Machine-learning estimates, not calculations

[estimated HSE06] 4H-SiC (P63mc), Zn occupying one C site directly beside the Si vacancy: binding energy of the -3 complex = 1.88 eV
[estimated HSE06] rutile GeO2 (P42/mnm), nearest-neighbor pair of W on the Ge site and Cl replacing an O atom: binding energy of the +1 complex = 0.26 eV